Surrogate-model predictions

* trigonal hafnium diselenide (0001) grown on monoclinic dicopper tin trisulfide (010): estimated r2SCAN+rVV10 work of separation 0.26 J/m²
* hexagonal Ti3Se4(11-20) grown on antiperovskite Ti3AlN(110): estimated r2SCAN+rVV10 work of separation 2.14 J/m²